Output of a DFT surrogate for real and hypothetical materials.

| crystal | symmetry | case | theory | ΔE_f without atomic relaxation [eV] |
|---|---|---|---|---|
| nordenskiöldine (CaSn(BO₃)₂) | - | neutral V_O center, O-rich limit | ML-r²SCAN | 6 |
| MgNiGe | P4/nmm | neutral V_Mg center, Mg-rich limit | ML-r²SCAN | 1.8 |
| Y₂Zn₂O₅ | Pnma | neutral V_O center, O-rich limit | ML-r²SCAN | 5 |
| Ag₂SnTe₃ | Imm2 | neutral V_Sn center, Sn-rich limit | ML-r2SCAN+rVV10 | 2.4 |
| ordered GeSb₀.₅As₁.₅ | Pbam | neutral V_Sb center, Sb-rich limit | ML-r2SCAN+rVV10 | 2.4 |
| Ca₃LaRh₈ | R3m | neutral V_Rh center, Rh-rich limit | ML-r²SCAN | 1.6 |
| Zr₃NiCu₂ | Cmmm | neutral V_Zr center, Zr-rich limit | ML-r²SCAN | 2.5 |
| C₁₃H₁₄BrNO₃ | C2 | neutral V_H center, H-rich limit | ML-r²SCAN | 2.3 |
| Hf3Ge | I-4 | neutral Hf vacancy, Hf-rich | ML-r²SCAN | 3.0 |
| Ca₃Y₆TiBi₁₀Sb₅Ru₂ | P6₃/mcm | neutral V_Ti center, Ti-rich limit | ML-r2SCAN+rVV10 | 1.4 |
| La₅Al₉ | R3̄m | neutral V_La center, La-rich limit | ML-r²SCAN | 2.4 |
| Ga₃BO₆ | P1̄ | neutral V_Ga center, Ga-rich limit | ML-r²SCAN | 10 |
| PdZnTeO₆ | P3̄1c | neutral V_Pd center, Pd-rich limit | ML-r²SCAN | 9 |
| Ba₃Ta₄Te₁₂ | Im3̄m | neutral V_Te center, Te-rich limit | ML-r²SCAN | 2.0 |
| Ca₂PdCu | Fm3̄m | neutral V_Ca center, Ca-rich limit | ML-r²SCAN | 2.4 |
| Be₂In₂SiSnN₆ | P4/nmm | neutral V_Be center, Be-rich limit | ML-r²SCAN | 7 |
| TiNb8 | C2/m | neutral Nb vacancy, Nb-rich | ML-r²SCAN | 2.8 |
| NaGeSbO5 | C2/c | neutral O vacancy, O-rich | ML-r²SCAN | 4.4 |
| La2NiAgAs2O2 | P-4m2 | neutral As vacancy, As-rich | ML-r²SCAN | 1.5 |
| AlNb₃N₄ | P2/m | neutral V_N center, N-rich limit | ML-r²SCAN | 2.7 |
| BaHf₂Sn₄ | I4/mmm | neutral V_Hf center, Hf-rich limit | ML-r²SCAN | 1.8 |
| CeBiS₃ | Pnma | neutral V_S center, S-rich limit | ML-r²SCAN | 2.9 |
| BaTi4V2C5 | I41/a | neutral Ti vacancy, Ti-rich | ML-r²SCAN | 6 |
| Ti₅NbC₆ | C2/m | neutral V_Nb center, Nb-rich limit | ML-r²SCAN | 9 |